These calculated values have been blurred a little, so none is exact.

The short answer is that the approximate r2SCAN+rVV10 unrelaxed work of separation for 1L-BiOI contacted by Bi(01-12) is about 0.1 J/m².
Going by approximate r2SCAN+rVV10 with HSE06 band edges, the valence offset (film less substrate) for the RbNdS2(0001)/InN(0001)A heterojunction (remark: 4f levels left out) should be 1.13 eV.
If approximate DFT-HSE06 is used for a Sr–Ge defect pair (Sr_{Zr}–Ge_{Zr}) in monoclinic ZrO2, the resulting metastable transition level below conduction band (-2/-3) is 0.4 eV.
With exchange and correlation described by approximate DFT-HSE06, the migration barrier (in all three dimensions) for Ga-vacancy-assisted migration of Ga-site Si in GaP (q=-2) is about 2.54 eV.
Next is TaN(11-20) [P-62m] on a TaC(100) substrate, where approximate r2SCAN+rVV10 puts the work of separation at about 1.36 J/m².
Density functional theory with approximate DFT-r2SCAN puts the segregation energy at the deepest site for F in Mo at 600 K at -3.10 eV.
Result for monolayer MoSe2 on TiN(100) (remark: this method failed a lab check: a barrier's change between two contacts, against spectra), approximate r2SCAN+rVV10 with HSE06 band edges level, electron barrier: about 0.2 eV.
The predicted top of the highest hop in which the guest moves for W-vacancy-assisted migration of W-site Mo in W, using approximate DFT-r2SCAN, is 2.25 eV.
Approximate DFT-HSE06 predicts the binding energy (positive if they attract) (Ti_In(+1) + H_i(+1) → Ti_In–H_i(+2)) for a H–Ti defect pair (H_{i}–Ti_{In}) in bixbyite In2O3 (Ia-3) to be 0.1 eV.
